Si channel with an amorphous Zn0.7Si0.3O1.3 dielectric | ML-r2SCAN with hybrid band edges (remark: a learned potential made the glass; this method failed a lab check) | conduction band offset (Zn0.7Si0.3O1.3 relative to Si): 0.13 eV
GaN channel with an amorphous Dy0.9Si0.1O1.55 dielectric | ML-r2SCAN with hybrid band edges (remark: a learned potential made the glass; this method failed a lab check; 4f levels left out) | conduction band offset (Dy0.9Si0.1O1.55 relative to GaN): 1.62 eV
amorphous Sm0.7Al0.3O0.91N0.39 on GaN | ML-r2SCAN with hybrid band edges (remark: a learned potential made the glass; this method failed a lab check; 4f levels left out) | conduction band offset (Sm0.7Al0.3O0.91N0.39 relative to GaN): 1.06 eV
amorphous Lu2O3 on Si | ML-r2SCAN with hybrid band edges (remark: a learned potential made the glass; this method failed a lab check) | conduction band offset (Lu2O3 relative to Si): 1.61 eV
ML MoS2 channel with an amorphous Ge0.9Mg0.1O1.9 dielectric | ML-r2SCAN with hybrid band edges (remark: a learned potential made the glass; this method failed a lab check) | conduction band offset (Ge0.9Mg0.1O1.9 relative to MoS2): 0.69 eV
amorphous SiO2 on In2AsP | ML-r2SCAN with hybrid band edges (remark: a learned potential made the glass; this method failed a lab check) | conduction band offset (SiO2 relative to In2AsP): 4.77 eV
amorphous Pr0.7Si0.3O1.65 on monolayer MoS2 | ML-r2SCAN with hybrid band edges (remark: a learned potential made the glass; this method failed a lab check; 4f levels left out) | conduction band offset (Pr0.7Si0.3O1.65 relative to MoS2): 3.58 eV
GaN channel with an amorphous BeHfO3 dielectric | ML-r2SCAN with hybrid band edges (remark: a learned potential made the glass; this method failed a lab check) | conduction band offset (BeHfO3 relative to GaN): 2.24 eV
4H-SiC channel with an amorphous Sr2N2O7 dielectric | ML-r2SCAN with hybrid band edges (remark: a learned potential made the glass; this method failed a lab check) | conduction band offset (Sr2N2O7 relative to 4H-SiC): 0.58 eV
ML MoS2 channel with an amorphous Hf0.6Sc0.4O1.8 dielectric | ML-r2SCAN with hybrid band edges (remark: a learned potential made the glass; this method failed a lab check) | conduction band offset (Hf0.6Sc0.4O1.8 relative to MoS2): 2.54 eV
GaSb channel with an amorphous GaNO4 dielectric | ML-r2SCAN with hybrid band edges (remark: a learned potential made the glass; this method failed a lab check) | conduction band offset (GaNO4 relative to GaSb): 1.85 eV
GaAs channel with an amorphous TiO1.22N0.52 dielectric | ML-r2SCAN with hybrid band edges (remark: a learned potential made the glass; this method failed a lab check) | conduction band offset (Ti1O1.22N0.52 relative to GaAs): 0.25 eV
Ge channel with an amorphous Ti0.9Zr0.1O2 dielectric | ML-r2SCAN with hybrid band edges (remark: a learned potential made the glass; this method failed a lab check) | conduction band offset (Ti0.9Zr0.1O2 relative to Ge): 1.13 eV
ML MoS2 channel with an amorphous Ti0.5Zr0.5O1.71N0.19 dielectric | ML-r2SCAN with hybrid band edges (remark: a learned potential made the glass; this method failed a lab check) | conduction band offset (Ti0.5Zr0.5O1.71N0.19 relative to MoS2): 0.91 eV
amorphous Ga0.9V0.1O1.6 on 4H-SiC | ML-r2SCAN with hybrid band edges (remark: a learned potential made the glass; this method failed a lab check) | conduction band offset (Ga0.9V0.1O1.6 relative to 4H-SiC): -0.60 eV
GaP channel with an amorphous Y0.6Si0.4O1.7 dielectric | ML-r2SCAN with hybrid band edges (remark: a learned potential made the glass; this method failed a lab check) | conduction band offset (Y0.6Si0.4O1.7 relative to GaP): 1.98 eV
amorphous Zr0.8Ho0.2O1.9 on 4H-SiC | ML-r2SCAN with hybrid band edges (remark: a learned potential made the glass; this method failed a lab check; 4f levels left out) | conduction band offset (Zr0.8Ho0.2O1.9 relative to 4H-SiC): 0.30 eV
GaN channel with an amorphous Ba0.8Zr0.2O1.2 dielectric | ML-r2SCAN with hybrid band edges (remark: a learned potential made the glass; this method failed a lab check) | conduction band offset (Ba0.8Zr0.2O1.2 relative to GaN): 1.15 eV
4H-SiC channel with an amorphous Ti0.6Zr0.4O2 dielectric | ML-r2SCAN with hybrid band edges (remark: a learned potential made the glass; this method failed a lab check) | conduction band offset (Ti0.6Zr0.4O2 relative to 4H-SiC): -0.26 eV
amorphous B0.7Mg0.3O1.35 on Si | ML-r2SCAN with hybrid band edges (remark: a learned potential made the glass; this method failed a lab check) | conduction band offset (B0.7Mg0.3O1.35 relative to Si): 2.78 eV
4H-SiC channel with an amorphous Y0.7Hf0.3O1.2N0.3 dielectric | ML-r2SCAN with hybrid band edges (remark: a learned potential made the glass; this method failed a lab check) | conduction band offset (Y0.7Hf0.3O1.2N0.3 relative to 4H-SiC): 0.04 eV
4H-SiC channel with an amorphous Sr2Nd2O5 dielectric | ML-r2SCAN with hybrid band edges (remark: a learned potential made the glass; this method failed a lab check; 4f levels left out) | conduction band offset (Sr2Nd2O5 relative to 4H-SiC): -0.49 eV
Si channel with an amorphous Ti0.6Al0.4O1.8 dielectric | ML-r2SCAN with hybrid band edges (remark: a learned potential made the glass; this method failed a lab check) | conduction band offset (Ti0.6Al0.4O1.8 relative to Si): 0.33 eV
InP channel with an amorphous Dy2O3 dielectric | ML-r2SCAN with hybrid band edges (remark: a learned potential made the glass; this method failed a lab check; 4f levels left out) | conduction band offset (Dy2O3 relative to InP): 2.18 eV
InP channel with an amorphous Nb0.6Sc0.4O2.1 dielectric | ML-r2SCAN with hybrid band edges (remark: a learned potential made the glass; this method failed a lab check) | conduction band offset (Nb0.6Sc0.4O2.1 relative to InP): 1.62 eV
3C-SiC channel with an amorphous Ta0.7Zr0.3O2.35 dielectric | ML-r2SCAN with hybrid band edges (remark: a learned potential made the glass; this method failed a lab check) | conduction band offset (Ta0.7Zr0.3O2.35 relative to 3C-SiC): 1.46 eV
amorphous Am0.6Sr0.4O0.79N0.34 on GaN | ML-r2SCAN with hybrid band edges (remark: a learned potential made the glass; this method failed a lab check) | conduction band offset (Am0.6Sr0.4O0.79N0.34 relative to GaN): 0.53 eV
GaN channel with an amorphous Y0.6Er0.4O1.5 dielectric | ML-r2SCAN with hybrid band edges (remark: a learned potential made the glass; this method failed a lab check; 4f levels left out) | conduction band offset (Y0.6Er0.4O1.5 relative to GaN): 1.32 eV
InAs channel with an amorphous Si0.7Ti0.3O2 dielectric | ML-r2SCAN with hybrid band edges (remark: a learned potential made the glass; this method failed a lab check) | conduction band offset (Si0.7Ti0.3O2 relative to InAs): 3.36 eV
GaN channel with an amorphous Y0.6P0.4O1.9 dielectric | ML-r2SCAN with hybrid band edges (remark: a learned potential made the glass; this method failed a lab check) | conduction band offset (Y0.6P0.4O1.9 relative to GaN): 3.05 eV
InP channel with an amorphous AlS1.29N0.14 dielectric | ML-r2SCAN with hybrid band edges (remark: a learned potential made the glass; this method failed a lab check) | conduction band offset (Al1S1.29N0.14 relative to InP): 2.23 eV
ML MoSe2 channel with an amorphous Si0.8In0.2O1.9 dielectric | ML-r2SCAN with hybrid band edges (remark: a learned potential made the glass; this method failed a lab check) | conduction band offset (Si0.8In0.2O1.9 relative to MoSe2): 0.97 eV